Estimates from a network trained on simulations for known or invented materials (not first-principles results):

lithium vanadium chloride Li5VCl8 (space group Cmmm, no. 65)
functional: ML-r²SCAN+U+rVV10
mean electron effective mass: 16.7 m_e

zinc nickel oxide Zn7NiO8 (space group R3m, no. 160)
functional: ML-r²SCAN+U
mean electron effective mass: 0.235 m_e

SrPaUS6 (space group P-31c)
functional: ML-r²SCAN+rVV10
mean electron effective mass: 18.3 m_e

magnesium manganese scandium selenide MgMnSc4Se8 (space group R3m, no. 160)
functional: ML-r²SCAN
mean electron effective mass: 0.84 m_e

CdSb2H4F16 (space group P-1, no. 2)
functional: ML-r²SCAN+rVV10
mean electron effective mass: 0.79 m_e

BaIn5Mo3O2F16 (space group P-1)
functional: ML-r²SCAN+U
mean electron effective mass: 0.93 m_e

hafnium zirconium oxide Hf7ZrO16 (space group I-4m2, no. 119)
functional: ML-r²SCAN
mean electron effective mass: 1.47 m_e

platinum vanadium oxide PtVO4 (space group Cmmm, no. 65)
functional: ML-r²SCAN+U
mean electron effective mass: 1.23 m_e

Zn3AsI3 (space group Pmm2, no. 25)
functional: ML-r²SCAN+rVV10
mean electron effective mass: 0.199 m_e

lead manganese chloride PbMnCl4 (space group I4_1/amd, no. 141)
functional: ML-r²SCAN+U+rVV10
mean electron effective mass: 1.28 m_e

ScIrO3 (space group R-3m)
functional: ML-r²SCAN
mean electron effective mass: 1.76 m_e

cesium hafnium sulfide Cs2HfS3 (space group Cmcm, no. 63)
functional: ML-r²SCAN+rVV10
mean electron effective mass: 0.72 m_e

Sr5Sb2O2 (space group C2/m, no. 12)
functional: ML-r²SCAN+rVV10
mean electron effective mass: 0.60 m_e

lithium barium hafnium sulfide Li2Ba2HfS5 (space group C2/m, no. 12)
functional: ML-r²SCAN
mean electron effective mass: 0.50 m_e

ZnCO3·5H2O (space group P-1, no. 2)
functional: ML-r²SCAN+rVV10
mean electron effective mass: 0.58 m_e

Ac5Zr3C2N5O10 (space group Pc, no. 7)
functional: ML-r²SCAN
mean electron effective mass: 1.54 m_e

copper zinc zirconium sulfide Cu2ZnZrS4 (space group I-42m, no. 121)
functional: ML-HSE06 with spin-orbit coupling where it matters, over all directions
mean electron effective mass: 0.84 m_e

BaBi2In2O7 (space group P42/mnm)
functional: ML-r²SCAN
mean electron effective mass: 0.73 m_e

Li2Ga2GeSe6 (space group Cc)
functional: ML-r²SCAN
mean electron effective mass: 0.65 m_e

C12H8Cl6O3 (space group P-1, no. 2)
functional: ML-r²SCAN+rVV10
mean electron effective mass: 6.8 m_e

cesium indium actinium bromide CsIn2AcBr6 (space group R3, no. 146)
functional: ML-r²SCAN+rVV10
mean electron effective mass: 1.25 m_e

PbEr2O4 (space group Pnma)
functional: ML-r²SCAN+rVV10
mean electron effective mass: 0.82 m_e

barium calcium niobium oxide Ba2Ca3Nb10O30 (space group P1, no. 1)
functional: ML-r²SCAN
mean electron effective mass: 1.14 m_e

cobalt scandium oxide CoScO3 (space group C2, no. 5)
functional: ML-r²SCAN+U
mean electron effective mass: 2.9 m_e